| formula | method | specific interfacial energy [J/m2] |
|---|---|---|
| ZrGe2 on CdTe(110) | ML-r²SCAN | 0.5 |
| IrSn/Ge(110) contact | ML-r²SCAN | 0.5 |
| NbAl3 on Si(110) | ML-r²SCAN | 1.2 |
| TaPd$_3$/In$_2$AsP(110) contact | ML-r²SCAN | 0.5 |
| HfGe$_2$/CdTe(110) contact | ML-r²SCAN | 0.6 |
| K/CdS(0001) contact | ML-r²SCAN | -2.0 |
| ScCu/AlP(110) contact | ML-r²SCAN | -0.6 |
| Hf$_3$Si$_2$/Ge(001) contact | ML-r²SCAN | 0.8 |
| OsB$_2$/InAlP$_2$(001) contact | ML-r²SCAN | 1.6 |
| NiGe/GaN(000$\bar{1}$) contact | ML-r²SCAN | 1.7 |
| AgZn/InP(001) contact | ML-r²SCAN | 0.6 |
| LaSi/AlGaN$_2$(000$\bar{1}$) contact | ML-r²SCAN | 0.5 |
| MoAl5 on GaSb(110) | ML-r²SCAN | 1.1 |
| ZrGe$_2$/GaSb(110) contact | ML-r²SCAN | 0.7 |
| HfIr$_3$/AlAs(001) contact | ML-r²SCAN | 0.8 |
| ScAg$_4$/BeTe(001) contact | ML-r²SCAN | 0.2 |
| NbZn$_3$/diamond(001) contact | ML-r²SCAN | 4.2 |
| PdH on Si(110) | ML-r²SCAN | -1.2 |
| Yb$_3$Ge$_5$/H-terminated diamond(001) contact | ML-r²SCAN | 1.5 |
| Nb$_3$Ir/SiGe(001) contact | ML-r²SCAN | 0.6 |
| YB12 on Ge(001) | ML-r²SCAN | 1.6 |
| Sr$_5$Ge$_3$/diamond(110) contact | ML-r²SCAN | 4.1 |
| CoAs/GaN(0001) contact | ML-r²SCAN | 1.6 |
| Hf2Si on ZnSe(110) | ML-r²SCAN | 0.5 |